A fitted model's guesses for materials that may not exist

Rb2KInH6 (Fm-3m, No. 225), (111) surface / ML-DFT-r2SCAN / surface energy: 0.25 J/m2
Ca16CrSi7O32 (P1, No. 1), (010) surface / ML-DFT-r2SCAN / surface energy: 0.97 J/m2
Rb2S3 (Cmc21, No. 36), (221) surface / ML-r²SCAN+rVV10 / surface energy: 0.30 J/m2
TlNdP2S7 (P21/c, No. 14), (100) surface / ML-r²SCAN+rVV10 / surface energy: 0.27 J/m2
C17H16Cl2FePdS2 (P-1), (1-10) surface / ML-r²SCAN+rVV10 / surface energy: 0.11 J/m2
LiInSiSe4 (Pc, No. 7), (010) surface / ML-DFT-r2SCAN / surface energy: 0.35 J/m2
CoRuSi2 (P21), (001) surface / ML-DFT-r2SCAN / surface energy: 2.07 J/m2
LaNbAl12CrPt6 (C2/m, No. 12), (001) surface / ML-DFT-r2SCAN / surface energy: 1.54 J/m2
Rh2Pt7 (P-31m), (0001) surface / ML-DFT-r2SCAN / surface energy: 1.57 J/m2
ZrMn2Pd5 (I4/mmm, No. 139), (116) surface / ML-DFT-r2SCAN / surface energy: 1.74 J/m2
MgF2·H2O (Cmcm), (110) surface / ML-DFT-r2SCAN / surface energy: 0.48 J/m2
NaSrHg (P4/nmm, No. 129), (201) surface / ML-r²SCAN+rVV10 / surface energy: 0.43 J/m2